ML estimates for materials that may not exist (not simulated directly).

Formula  Space group  Method  Result
SnGe2Ag4  R-3m  ML-DD-RSH-CAM with spin-orbit coupling  estimated E_gap 0.18 eV
Cs2Te  Fdd2  ML-r2SCAN+rVV10  formation energy -1.17 eV/atom